Estimated by a model fitted to DFT

Task: estimate the ML-estimated r2SCAN result for the W interstitial in charge state +6 in YOF (rhombohedral).
Answer: kinetic barrier to long-range diffusion 2.47 eV

Q: What does ML-predicted r2SCAN give for Si migration by the vacancy mechanism in GaP (F-43m) (zinc-blende, on P's site, paired with a vacancy of P, charge +2)?
A: The migration barrier is 2.54 eV.

Task: estimate the ML-r2SCAN result for the Pd interstitial [+4] in ZrO2 (P21/c) (monoclinic).
Answer: migration barrier 3.33 eV

Task: estimate the estimated r2SCAN result for La migration by the vacancy mechanism in TiN (Fm-3m) (rock-salt, on N's site, paired with a vacancy of N).
Answer: rate-limiting migration barrier 4.26 eV

Q: What does estimated HSE06 give for mobile interstitial Co with charge +2 in Si (Fd-3m) (diamond-cubic)?
A: The migration barrier is 0.63 eV.

Task: estimate the surrogate HSE06 result for interstitial F atoms [-1] in zinc-blende ZnS.
Answer: migration energy 1.09 eV

Task: estimate the ML-predicted r2SCAN result for gallium hopping via vacancies in ZnSe (F-43m) (zinc-blende, on Se's site, paired with a vacancy of Se, charge +1).
Answer: migration energy 1.77 eV

Q: What does ML-r2SCAN give for the +2 state of Co on interstitial sites in Sc2O3 (bixbyite)?
A: The migration energy is 1.43 eV.

Q: What does ML-predicted HSE06 give for In_i [+3] in monoclinic HfO2?
A: The migration barrier is 2.36 eV.

Task: estimate the estimated r2SCAN result for the +3 state of Re_int in zinc-blende InP.
Answer: kinetic barrier to long-range diffusion 1.56 eV

Q: What does ML-r2SCAN give for the Br_O–V_O complex, q = +1 in LiTaO3 (R3c) (rhombohedral)?
A: The migration energy is 3.32 eV.

Task: estimate the estimated r2SCAN result for vacancy-assisted Ga on Rh sites (with V_Rh) in Rh (Fm-3m) (fcc).
Answer: hopping barrier for long-range diffusion 1.73 eV

Q: What does ML-HSE06 give for Cl migration by the vacancy mechanism in BN (P63/mmc) (hexagonal, on N's site, paired with a vacancy of N, charge +3)?
A: The activation energy for migration is 5.37 eV.

Q: What does ML-predicted r2SCAN give for vacancy-assisted Ga on Ta sites (with V_Ta) in Ta (Im-3m) (bcc)?
A: The diffusion barrier is 0.93 eV.

Task: estimate the ML-estimated r2SCAN result for vacancy-mediated phosphorus diffusion in SiO2 (P3221) (α-quartz, on O's site, paired with a vacancy of O, charge -1).
Answer: migration barrier 4.78 eV

Q: What does ML-predicted r2SCAN give for Cl hopping via vacancies in La2O3 (P-3m1) (hexagonal, on O's site, paired with a vacancy of O, charge -1)?
A: The migration barrier is 2.76 eV.

Task: estimate the ML-predicted r2SCAN result for W_Ni + V_Ni complex in orthorhombic NiSi.
Answer: migration barrier 2.44 eV

Task: estimate the ML-estimated r2SCAN result for Ru migration by the interstitial mechanism in Al2O3 (R-3c) (corundum, charge 0).
Answer: rate-limiting migration barrier 2.46 eV

Q: What does ML-estimated r2SCAN give for Bi in interstitial configuration, q = +1 in orthorhombic YF3?
A: The diffusion barrier is 0.99 eV.

Task: estimate the ML-estimated r2SCAN result for Y migration by the interstitial mechanism in MoS2 (P63/mmc) (bulk 2H, charge +1).
Answer: energy barrier for diffusion (excluding formation) 1.54 eV

Task: estimate the estimated r2SCAN result for Co on the Ge site paired with a Ge vacancy in the 0 charge state in Ge (diamond-cubic).
Answer: migration barrier 0.8 eV

Q: What does surrogate r2SCAN give for As_O bound to a nearest-neighbour O vacancy [-1] in Y3Al5O12 (Ia-3d) (garnet)?
A: The diffusion barrier is 3.68 eV.

Q: What does surrogate HSE06 give for S hopping via vacancies in ZnTe (F-43m) (zinc-blende, on Te's site, paired with a vacancy of Te, charge +2)?
A: The migration energy is 1.43 eV.

Q: What does ML-HSE06 give for the interstitial Mn atom, q = -1 in BAs (F-43m) (zinc-blende)?
A: The kinetic barrier to long-range diffusion is 1.85 eV.